A fitted model's guesses for possibly hypothetical materials (not simulated directly).

Compound; Theory; Remark; Work of separation [J/m²]
osmium(0001) in contact with sodium chloride (001); ML-r²SCAN+rVV10; this method failed a lab check; 0.45